# Neural-network predictions for possibly hypothetical materials (not calculations)

* H4LiRbZn(100) surface (Pmc21, #26): ML-DFT (r2SCAN) E_vac − E_VBM 4.96 eV
* Fe2NiO4(001) surface (Pmma, #51): ML-r2SCAN+U E_vac − E_VBM 6.23 eV